Machine-learning estimates, not calculations

[estimated r2SCAN+rVV10] TaON(100)/CaZn2P2(0001): ideal work of separation (W_sep) = 0.64 J/m^2
[estimated r2SCAN+rVV10] Cu(100)/MnS(100) (remark: this method failed a lab check: work of separation): ideal work of separation (W_sep) = 1.39 J/m^2
[estimated r2SCAN+rVV10] LaPd3(100)/LaYO3(100) (remark: this method failed a lab check: work of separation): ideal work of separation (W_sep) = 1.28 J/m^2
[estimated r2SCAN+rVV10] NdCd(110)/GdScO3(100) (remark: this method failed a lab check: work of separation): ideal work of separation (W_sep) = 1.76 J/m^2
[estimated r2SCAN+rVV10] P21/c La2Si2O7(011) on P-4m2 InGaP2(112) [zincblende (110)]: ideal work of separation (W_sep) = 0.78 J/m^2
[estimated r2SCAN+rVV10] RbAgO(110)/GeSe(001): ideal work of separation (W_sep) = 0.37 J/m^2
[estimated r2SCAN+rVV10] P63/mmc PtSb(10-10) on Im-3m Cr(110): ideal work of separation (W_sep) = 3.02 J/m^2
[estimated r2SCAN+rVV10] MoB2(10-14)/LiO(0001) (remark: this method failed a lab check: work of separation): ideal work of separation (W_sep) = 1.13 J/m^2
[estimated r2SCAN+rVV10] I4/mmm ZrH2(101) on P63/mmc Ti(10-10): ideal work of separation (W_sep) = 3.19 J/m^2
[estimated r2SCAN+rVV10] Ni2Ge(100)/GeAsSe(001) (remark: this method failed a lab check: work of separation): ideal work of separation (W_sep) = 1.13 J/m^2
[estimated r2SCAN+rVV10] Pnma NiGe(001) on Cmcm Hf3AlN(001): ideal work of separation (W_sep) = 3.16 J/m^2
[estimated r2SCAN+rVV10] YSi(001)/Nb3Si2(100): ideal work of separation (W_sep) = 2.52 J/m^2
[estimated r2SCAN+rVV10] PdCu3(110)/Cr(110): ideal work of separation (W_sep) = 3.83 J/m^2
[estimated r2SCAN+rVV10] ZrSi(001)/Cu(110): ideal work of separation (W_sep) = 3.34 J/m^2
[estimated r2SCAN+rVV10] F-43m NbFeSb(110) on C2/m BiSe2(100): ideal work of separation (W_sep) = 2.58 J/m^2
[estimated r2SCAN+rVV10] P42/mnm TiO2(101) on P-31m CaSb2O6(10-11): ideal work of separation (W_sep) = 1.27 J/m^2